# Machine-learning estimates (not first-principles results)

Mg6Te5S (C2/m), tellurium-site bromine, in the growth that favours it most by ML-r²SCAN with HSE06 band edges (remark: further charges may be stable) → ΔH_f (E_F = E_VBM + E_g/2) -0.5 eV